Rough figures, taken from calculations and perturbed at random

At the approximate HSE06 level, a nearest-neighbor pair of a Sc atom occupying a Ga site and Al in place of one Ga atom in wurtzite GaN shows a binding energy (positive if they attract) (between neutral defects) of 0.03 eV.
At the approximate HSE06 level, Ti on Hf's site next to Zr on Hf's site in monoclinic HfO2 (space group P21/c) shows a -1/-2 level, VBM-referenced of 5.61 eV.